Estimated by a model fitted to DFT

ML-r2SCAN+rVV10 predicts that Fm-3m Fe3Al(100) on P41212 Ti5Si4(001) has a work of separation of 4.3 J/m².

ML-r2SCAN+rVV10 gives a film of cubic LaZn(100) on D022 NbGa3(112) a work of separation of 2.5 J/m².

ML-r2SCAN+rVV10 gives I4/mcm CoSn2(110) on Fddd TiGe2(111) a work of separation of 1.8 J/m².

ML-r2SCAN+rVV10 gives a film of rhombohedral Zr3O(0001) on monoclinic Nb2O5(100) (remark: this method failed a lab check: work of separation) a work of separation of 4.9 J/m².

ML-r2SCAN+rVV10 gives Fm-3m Co(111) on P-3m1 SrMg2As2(0001) (remark: this method failed a lab check: work of separation) a work of separation of 1.4 J/m².

ML-r2SCAN+rVV10 predicts that a film of L10 MnPt(110) on cubic TlBr(110) (remark: this method failed a lab check: work of separation) has a work of separation of 0.9 J/m².

ML-r2SCAN+rVV10 gives a film of tetragonal Nb4O5(101) on tetragonal Zr2Ni(101) a work of separation of 3.8 J/m².

ML-r2SCAN+rVV10 predicts that a film of β-W(111) on rhombohedral PtTe(0001) has a work of separation of 3 J/m².

ML-r2SCAN+rVV10 predicts that a film of tetragonal TiGa3(101) on hexagonal Nb2AlC(0001) has a work of separation of 4 J/m².

ML-r2SCAN+rVV10 gives Pn-3m SiC2N4(111) on Fdd2 PtF4(010) a work of separation of 1.2 J/m².

ML-r2SCAN+rVV10 gives a film of cubic ZnS(110) on orthorhombic BaCO3(001) a work of separation of 0.3 J/m².

ML-r2SCAN+rVV10 predicts that a film of cubic Ir(100) on orthorhombic SrNbO3(010) has a work of separation of 3.3 J/m².